Estimated by a model fitted to DFT

Crystal & System & Functional & Rate-limiting migration barrier [eV] \\
\hline
3C-SiC & Li on C moving with a neighbouring V_C [+1] & surrogate r2SCAN & 4.42 \\